Machine-learning estimates for real and hypothetical materials.

Crystal; Symmetry; System; Theory; Remark; Ionization energy [eV]
Ge3 O20 Sn7; No. 65; (010) surface, from the bulk band edges; ML-DFT-r2SCAN; -; 8.15
Ba2 O8 Ti3; No. 12; (110) surface, from the bulk band edges; ML-DFT-HSE06; -; 5.81
Bi2 Pb1 Se4; No. 166; (0001) surface, from the bulk band edges; ML-DFT-HSE06; -; 5.85
K2 O1; No. 225; (210) surface, from the bulk band edges; ML-r²SCAN+rVV10; -; 2.18
Li1 Se2 Tl1 Zn1; No. 12; (31-2) surface, from the bulk band edges; ML-DFT-HSE06; -; 5.19
N4 Pb1 Si1 Zn2; No. 31; (010) surface, from the bulk band edges; ML-DFT-HSE06; -; 5.99
Mn1 O6 Se2 Sr1; No. 14; (011) surface, from the bulk band edges; ML-DFT-HSE06; -; 6.34
ZnGe3Se4S; P21/c; (111) surface, from the bulk band edges; ML-DFT-r2SCAN; -; 5.52
B1 Bi1 Co2 P2 Se10; No. 11; (011) surface, from the bulk band edges; ML-DFT-HSE06; -; 5.79
Cs2 F7 Pa1; No. 15; (10-1) surface, from the bulk band edges; ML-DFT-r2SCAN; -; 7.93
Ag5 N1 O4 Se1; No. 5; (100) surface, from the bulk band edges; ML-DFT-r2SCAN; -; 5.48
Ga1 P2 Tl1; No. 122; (102) surface, from the bulk band edges; ML-DFT-r2SCAN; -; 5.13
CsK2TbV2O8; P-3m1; (0001) surface, from the bulk band edges; ML-DFT-r2SCAN; 4f levels left out; 6.22
Ag1 In1 O2; No. 194; (10-10) surface, from the bulk band edges; ML-DFT-r2SCAN; -; 5.84
GaAsO4; I-4; (100) surface, from the bulk band edges; ML-DFT-r2SCAN; -; 10.33
Ca1 Mg1 Si1; No. 62; (112) surface, from the bulk band edges; ML-DFT-r2SCAN; -; 3.46